ML-r2SCAN with HSE06 band edges predicts that a lithium atom occupying a zinc lattice site in cation-ordered wurtzite Zn3WN4 (remark: further charges may be stable) has a trap level Et − Ev (1-/0) of 0.2 eV.
ML-HSE06 hybrid DFT gives BiVSe2 (Pmn21, no. 31) an estimated energy gap of 0.0 eV.
ML-r2SCAN meta-GGA predicts that La2Rh3Ru (R-3m, no. 166) has an estimated energy gap of 0.0 eV.
ML-HSE06 hybrid DFT predicts that Ni2Cr2Se5 (Fd-3m, no. 227) has an estimated energy gap of 0.0 eV.
ML-PBEsol+U gives Y4CoCr3O12 (P-1, no. 2) (remark: without LO-TO splitting) a top zone-centre optical mode of 677 cm⁻¹.
ML-HSE06 on a learned potential's paths predicts that sulfur diffusion via vacancies in Bi2S3 (Pnma, no. 62) (ion charge: -2, path: the easiest) has an activation barrier for hopping of 0.6 eV.
ML-r2SCAN meta-GGA gives crystalline HfTiC2 on top of zirconia (remark: a learned potential made the glass) a work of separation with slabs frozen at the interface geometry of 2.1 J m⁻².
ML-r2SCAN+rVV10 predicts that amorphous Zr55Ti36Ba9 oxide (remark: a learned potential made the glass) has a modulus of elasticity in tension of 117 GPa.
ML-r2SCAN+U gives Ba3Ti2MoO9 (C2/m) an estimated energy gap of 0.7 eV.
ML-r2SCAN meta-GGA gives Zn3Cr8Ga9Ni12 (P4/mnc) an estimated energy gap of 0.0 eV.
ML-r2SCAN meta-GGA gives Hf6TeS (Cmcm, no. 63) a modulus of elasticity in shear of 56 GPa.
ML-r2SCAN+rVV10 with HSE06 band edges predicts that 1L palladium disulfide contacted by zinc(10-10) (remark: this method failed a lab check) has an Ec − EF at the interface of 0.5 eV.